Estimated by a model fitted to DFT

crystal; system; theory; binding energy Eb for Li_Hf^{-3} + F_i^{-1} -> (Li_Hf–F_i)^{-4} (positive = bound) [eV]
monoclinic HfO2; F_i–Li_Hf pair; estimated HSE06; -0.07